Please note that all values here are machine-learned estimates of the indicated method's results, not actual calculations or measurements. Some random noise has been added.

Going by surrogate HSE06, the defect binding energy (pair and separate parts all uncharged, positive means bound) for interstitial Ta with Bi occupying one O site as its nearest neighbour in GeO2 (P42/mnm) should be 0.5 eV.
Result for H at a site normally held by O in the first coordination shell of As on the O sublattice in cuprite Cu2O (remark: all defects neutral), surrogate HSE06 level, binding energy: 0.7 eV.
As for monolayer WSe2 with an adsorbed Cu atom sitting right next to Br on the Se sublattice (remark: all defects neutral), the defect-pair binding energy with surrogate HSE06 comes out at 2.2 eV.
Within surrogate HSE06, the neutral-pair binding energy (positive when the pair is more stable than its separate neutral parts) for HfSiO4 containing a single Zn interstitial and an extra Hf atom between lattice sites as nearest neighbours comes to 0.2 eV.
The neutral-pair binding energy obtained with surrogate HSE06 for GaSb with the Ni interstitial sitting right next to substitutional Si on the Sb site is 0.9 eV.
The surrogate HSE06 number for the neutral-pair binding energy of the Cl interstitial trapped at the Zn monovacancy in zinc-blende ZnS is 3.61 eV.
With the surrogate HSE06 functional, the binding energy for a pair of adjacent defects in Cu2O comprising the Ni-on-Cu substitution and C occupying one O site (remark: all defects neutral) works out to about 1.65 eV.
If surrogate HSE06 is used for a defect pair in quartz-type GeO2 with substitutional Si on the O site next to the O vacancy, the resulting binding energy (neutral pair relative to its separate neutral parts, positive if bound) is about 2.9 eV.
[surrogate HSE06] The neutral-pair binding energy (positive when the pair is more stable than its separate neutral parts) for an extra Mn atom between lattice sites and the As-on-S substitution in adjacent positions in the bulk 2H-WS2 lattice is 1.55 eV.
If surrogate HSE06 is used for the first-neighbour pair formed by the Nb adatom and one La atom in place of a host Mo atom in monolayer MoSe2, the resulting neutral-pair binding energy is 3.4 eV.
The surrogate HSE06 prediction for the pair binding strength (energy by which the neutral pair lies below its separate neutral constituents) of a pair of adjacent defects in monolayer WSe2 comprising Ge at a site normally held by W and an added Hf atom on top of the layer is 3.1 eV.
The surrogate HSE06 result for the neutral complex binding energy of the first-neighbour pair formed by the Se_As substitutional defect and the Ge_Ga substitutional defect in GaAs (F-43m) is -0.1 eV.
Surrogate HSE06 predicts the pair binding energy for Ru at an interstitial site paired with the Y_In substitutional defect at nearest-neighbour distance in InP (remark: all defects neutral) to be 0.95 eV.
In the case of Nb substituting for B as a nearest neighbour of Re substituting for B in cubic BN, the defect-pair binding energy (all species neutral, positive for attraction) from surrogate HSE06 is about 1.1 eV.
